crystal & space group & system & method & remark & formation energy at the VBM for charge state 0 [eV] \\
\hline
Tb2S3 & Pnma & Au on Tb's site, in the growth that favours it most & ML-r2SCAN with HSE06 band edges & further charges may be stable & 1.73 \\
Bi4Se3S3 & Pmc21 & Mn on Bi's site, in the growth that favours it most & ML-r2SCAN+rVV10 with HSE06 band edges & further charges may be stable & 0.89 \\
Ca3In2P4 & Pnnm, no. 58 & Sn_{In}, in the growth environment that most promotes this defect & ML-r2SCAN+rVV10 with HSE06 band edges & further charges may be stable & 0.96 \\
Mg2CdSeS2 & Cmc21 & Zn on Mg's site, in the growth that favours it most & ML-r2SCAN with HSE06 band edges & further charges may be stable & 0.06 \\